Estimates for ideal, clean interfaces

When IrGe(101) grown on LaOF(101) is calculated with ML-r²SCAN+rVV10 (remark: this method failed a lab check: work of separation), the work of separation is 1.02 J/m².